Machine-learning estimates, not calculations

1. film of Al(001) on V2O5(001): ML-r²SCAN+rVV10 (remark: this method failed a lab check: a work of adhesion's change between two substrates) work of separation 2.21 J/m²
2. bcc Cs(100) grown on hexagonal TiB2(10-11): ML-r²SCAN+rVV10 work of separation 0.78 J/m²
3. hexagonal Be(0001) grown on cubic GaAs(111)A: ML-r²SCAN+rVV10 (remark: this method failed a lab check: work of separation) work of separation 1.18 J/m²
4. trigonal Co2AlSi2(01-11) grown on trigonal Ni2In3(0001): ML-r²SCAN+rVV10 work of separation 1.87 J/m²